Rb$_{2}$In$_{3}$As$_{5}$O$_{14}$ [P$\bar{6}$c2]
functional: ML-r2SCAN+rVV10
hole mass (along c): 3.9 m_e